Rough figures, taken from calculations and perturbed at random

formula  symmetry  system  theory  remark  result
ZnS  F-43m  Ti migration by the interstitial mechanism, zinc-blende, charge +2, unpaired electrons: 2  approximate r2SCAN  -  migration barrier (in all three dimensions) 1.39 eV
Co  -  In_Co + V_Co complex, hcp  approximate r2SCAN  -  hopping barrier for long-range diffusion (in all three dimensions) 1.22 eV
CdTe  F-43m  In migration by the vacancy mechanism, zinc-blende, on Cd's site, paired with a vacancy of Cd, charge -1  approximate r2SCAN  -  migration enthalpy (in all three dimensions) 1.09 eV
SiC  P63mc  0 state of interstitial Ar atoms, 4H  approximate r2SCAN  At the highest saddle the closed shell isn't the lowest electronic state  kinetic barrier to long-range diffusion (within the (0 0 1) plane) 1.86 eV
SiGe, ordered as zinc blende (the real alloy is random)  -  B(i)(-1)  approximate r2SCAN  -  migration enthalpy (in all three dimensions) 0.08 eV
TiC  Fm-3m  interstitial B diffusion, rock-salt  approximate r2SCAN  -  kinetic barrier to long-range diffusion (in all three dimensions) 1.71 eV
β-Ga2O3  -  Co in interstitial configuration with charge +3  approximate r2SCAN  r2SCAN's barrier changed by -0.31 eV from the smaller supercell to the larger, so it may not be converged in the cell's size; At the highest saddle the closed shell isn't the lowest electronic state; If the spin changes on the way, to 4 unpaired electrons, the barrier in r2SCAN in the smaller cell could be as low as 1.05 eV; In r2SCAN, in the smaller cell, this record's own spin lies at only 0.96 eV at the highest saddle of the path with 4 unpaired electrons; If the spin changes on the way, to 2 unpaired electrons, the barrier in r2SCAN could be as low as 0.83 eV; If the spin changes on the way, to 2 unpaired electrons, the barrier in HSE06 could be as low as 0.78 eV; In r2SCAN, in the smaller cell, this record's own spin lies at only 0.80 eV at the highest saddle of the path with 2 unpaired electrons  hopping barrier for long-range diffusion (along [0 1 0]) 2.03 eV
fcc Rh  -  Zr on Rh moving with a neighbouring V_Rh  approximate r2SCAN  -  long-range migration barrier (in all three dimensions) 2 eV
bulk hexagonal BN  -  F_N–V_N pair with charge +3  approximate r2SCAN  r2SCAN's barrier changed by -0.39 eV from the smaller supercell to the larger, so it may not be converged in the cell's size; The guest and the vacancy have formal charges of one sign, so they may repel, and be kept together only by the definition; At the highest saddle the closed shell isn't the lowest electronic state  migration barrier (in all three dimensions) 3.72 eV
wurtzite AlN  -  Y on the Al site paired with a Al vacancy [-3]  approximate r2SCAN  -  migration barrier (within the (0 0 1) plane) 2.84 eV
GeO2  P3121  interstitial P atoms [+5], α-quartz  approximate r2SCAN  -  long-range migration barrier (along [0 0 1]) 1.78 eV
Si  Fd-3m  Cu_i in the 0 charge state, diamond-cubic, unpaired electrons: 1  approximate r2SCAN  At the lowest form or the saddle a carrier is only weakly bound, and spreads over much of the supercell  kinetic barrier to long-range diffusion (in all three dimensions) 0.35 eV
HfO2  -  interstitially diffusing F with charge +1, monoclinic  approximate HSE06  The r2SCAN search in 96 sites also met a path whose top is at only about 1.8 eV; At the highest saddle the closed shell isn't the lowest electronic state; If the spin changes on the way, to 2 unpaired electrons, the barrier in r2SCAN could be as low as 1.86 eV; If the spin changes on the way, to 2 unpaired electrons, the barrier in HSE06 could be as low as 2.31 eV  migration barrier (within the (1 0 0) plane) 2.86 eV
rock-salt MgO  -  As_i in the +3 charge state  approximate r2SCAN  -  kinetic barrier to long-range diffusion (in all three dimensions) 2.35 eV
YOF  R-3m  interstitial tin diffusion, rhombohedral, charge +4  approximate r2SCAN  The r2SCAN search in the smaller supercell gave a path whose top lies 0.7 eV above this path's highest saddle in that same cell; In r2SCAN a form with the displaced host atom further from the guest, or the host further rearranged, lies up to 0.1 eV below the lowest compact form; In r2SCAN the search met a form with two or more host atoms on other elements' sites, 3.7 eV under the path's top; The r2SCAN search in 96 sites also met a path whose top is at only about 2.3 eV; The lowest form's or the saddle's largest moves, in the smaller cell and then in HSE06, add up to over 0.8 Å, so HSE06's value is less sure  migration barrier (within the (0 0 1) plane) 2.58 eV